Properties predicted by machine learning.

Task: estimate the ML-r2SCAN+rVV10 result for the barium zirconate (100)/sodium yttrium sulfide (10-14) interface (remark: this method failed a lab check).
Answer: work of separation 1.81 J/m²